ML estimates for possibly hypothetical materials (not first-principles results):

crystal  symmetry  method  incompressibility K [GPa]
Ba4BiPPdRh  P3, No. 143  ML-r2SCAN+rVV10  35
LaTiNbO6  P312, No. 149  ML-r2SCAN meta-GGA  140
TiMn3Fe8  P4/nmm, No. 129  ML-r2SCAN meta-GGA  135
Zr2SN  P63/mmc  ML-r2SCAN meta-GGA  181
TaCo9Sn6Te2O6  P-3m1, No. 164  ML-r2SCAN meta-GGA  83
Ga2RhIr3  P4/mmm, No. 123  ML-r2SCAN meta-GGA  270
In2VO4(AsO4)  Pmmn, No. 59  ML-r2SCAN meta-GGA  101
Ca3La2Hf4Ni2P4Pd6  P-6m2  ML-r2SCAN meta-GGA  105
Ca4AlN4  Ibca, No. 73  ML-r2SCAN meta-GGA  92
Lu4TaN5  I4  ML-r2SCAN meta-GGA  204
Cu3Co8MnS16  R3m, No. 160  ML-r2SCAN meta-GGA  115
LaCuIn2  I2_12_12_1, No. 24  ML-r2SCAN meta-GGA  66
CoIr2  Immm, No. 71  ML-r2SCAN meta-GGA  302
La10Pd3Bi3  P-62m  ML-r2SCAN meta-GGA  48
Ba2YSc3Ge3  I4/mmm  ML-r2SCAN meta-GGA  42
Am4Mn2CoNiO12  P2_1/c, No. 14  ML-r2SCAN+U  178